## YAuSi [F-43m, cubic]
ML-DFT (r2SCAN) results
estimated band gap: 0.4 eV

## α-FeSi<sub>2</sub>/6H-SiC(000-1) Schottky contact
ML-DFT (r2SCAN) results
interface energy: 1.5 J/m²

## non-crystalline Mg–Y–O (29.9 at.% Mg, 16.1 at.% Y and 54 at.% O)
ML-DFT (r2SCAN) results
remark: a learned potential made the glass
formation energy: -3.1 eV/atom

## Hf<sub>2</sub>TiPt<sub>4</sub>P<sub>4</sub> [I-42m, tetragonal]
ML-hybrid DFT (HSE06) results
electronic permittivity: 16

## Pm-3m YZn(110)/P4<sub>2</sub>/mnm MgSb<sub>2</sub>O<sub>6</sub>(100) junction
ML-r2SCAN+rVV10 results
remark: this method failed a lab check
work of separation: 4.3 J/m²

## Li<sub>5</sub>Sc<sub>15</sub>Bi<sub>10</sub>TeSe<sub>2</sub> [P1, triclinic]
ML-DFT-PBEsol results
resistivity at 300 K: 86 μΩ cm

## NaGaSe2 [I-42d]
ML-HSEsol results
estimated band gap: 2.8 eV

## scandium [Im-3m, cubic], dilute W dopant
ML-DFT (r2SCAN) results
heat of solution from its element: 1.2 eV

## KNiAg [P-6m2, hexagonal]
ML-DFT (r2SCAN) results
formation energy: 0.3 eV/atom

## CaSi<sub>2</sub>/N-terminated diamond(001) Schottky contact
ML-r2SCAN with HSE06 band edges results
remark: this method failed a lab check
electron barrier: 3.3 eV

## Y<sub>4</sub>In<sub>2</sub>Hg<sub>3</sub>C<sub>6</sub>N<sub>9</sub>(11-20) surface [P3m1, trigonal]
ML-DFT (r2SCAN) results
work function: 3.6 eV

## Zn4SiSn2CN8 [P21]
ML-r2SCAN+rVV10 results
hole mass: 1.8 m_e